Estimates from a network trained on simulations for known or invented materials (not calculations)

[ML-RPBE] orthorhombic Eu₄Ti₂Sn₂GeO₁₀ (space group Pbam, No. 55), (110) surface: RPBE E_ad(CO) = -0.50 eV
[ML-r²SCAN] orthorhombic HfPdGe (space group Pnma, No. 62), (210) surface: energy of adsorption of H₂O (r²SCAN meta-GGA) = -1.08 eV
[ML-RPBE] tetragonal Rh₆PbSe₂ (space group I4mm, No. 107), (001) surface: hydrogen adsorption energy calculated with the RPBE functional = -0.24 eV
[ML-BEEF-vdW, on RPBE's structures] tetragonal MgCdGe₂As₄ (space group I4̄, No. 82), (100) surface: E_ads of OH (BEEF-vdW) = -0.61 eV
[an ML model of the study of adsorption in HSE06+D4 (starting from r2SCAN's structures)] tetragonal La₈Ir₅Pd (space group I4̄, No. 82), (100) surface: E_ads of OH (HSE06+D4) = -2.20 eV
[ML-r²SCAN] orthorhombic S₂Ni₂Bi (space group Cmmm, No. 65), (010) surface: S adsorption energy (r2SCAN) = 0.13 eV
[an ML model of the study of adsorption in HSE06+D4 (starting from r2SCAN's structures)] cubic Y₃GaO₆ (space group Ia3̄, No. 206), (111) surface: O adsorption energy (HSE06+D4) = 2.31 eV
[an ML model of the study of adsorption in HSE06 (starting from r2SCAN's structures)] orthorhombic Ba₆Sb₂N (space group Cmce, No. 64), (010) surface: energy of adsorption of CO from the Heyd–Scuseria–Ernzerhof (HSE06) functional = -1.13 eV
[ML-RPBE] orthorhombic YIr₃Si₂ (space group Imma, No. 74), (010) surface: hydrogen adsorption energy calculated with the RPBE functional = -0.71 eV
[an ML model of the study of adsorption in HSE06 (starting from r2SCAN's structures)] Na3Rh3Al (space group I4mm), (001) surface: fluorine adsorption energy calculated with the HSE06 hybrid functional = -1.45 eV
[ML-RPBE] triclinic Ta₇O₁₃ (space group P1̄, No. 2), (103) surface: RPBE E_ad(CO) = -1.49 eV
[ML-RPBE] monoclinic NiZn₃Si₄ (space group P2₁/m, No. 11), (012) surface: hydrogen adsorption energy calculated with the RPBE functional = -0.34 eV
[ML-r²SCAN] CaY4N4 (space group P21/m), (10-1) surface: H adsorption energy (r2SCAN) = -0.98 eV
[ML-r²SCAN] V2CrAl (space group P4/mmm), (101) surface: O adsorption energy (r2SCAN) = -2.67 eV
[an ML model of the study of adsorption in HSE06 (starting from r2SCAN's structures)] tetragonal LaAsSe (space group P4/nmm, No. 129), (111) surface: oxygen adsorption energy calculated with the HSE06 hybrid functional = 0.46 eV
[ML-r²SCAN] tetragonal Ni₂ZnAl (space group P4/mmm, No. 123), (102) surface: F adsorption energy (r2SCAN) = -1.05 eV
[an ML model of the study of adsorption in HSE06 (starting from r2SCAN's structures)] tetragonal TiAl₃ (space group I4/mmm, No. 139), (114) surface: hydrogen adsorption energy calculated with the HSE06 hybrid functional = -0.64 eV
[an ML model of the study of adsorption in HSE06 (starting from r2SCAN's structures)] triclinic Ca₂V₂O₇ (space group P1̄, No. 2), (001) surface: hydrogen adsorption energy calculated with the HSE06 hybrid functional = -0.36 eV
[ML-RPBE] orthorhombic RuRhBi₂ (space group Pmc2₁, No. 26), (110) surface: hydrogen adsorption energy calculated with the RPBE functional = -0.40 eV
[an ML model of the study of adsorption in HSE06+D4 (starting from r2SCAN's structures)] Zn2TcSn (space group P4/mmm), (001) surface: F adsorption energy (HSE06+D4) = -0.68 eV
[ML-RPBE] monoclinic AgF (space group P2₁/m, No. 11), (112) surface: oxygen adsorption energy calculated with the RPBE functional = 3.17 eV
[an ML model of the study of adsorption in HSE06+D4 (starting from r2SCAN's structures)] MnO (space group Pmmn), (031) surface: S adsorption energy (HSE06+D4) = -0.43 eV
[an ML model of the study of adsorption in HSE06+D4 (starting from r2SCAN's structures)] hexagonal Al₃Ag (space group P6₃/mmc, No. 194), (101̄1) surface: H adsorption energy (HSE06+D4) = -0.15 eV
[ML-RPBE] InBi2Te (space group P4/mmm), (100) surface: RPBE E_ad(OOH) = 3.87 eV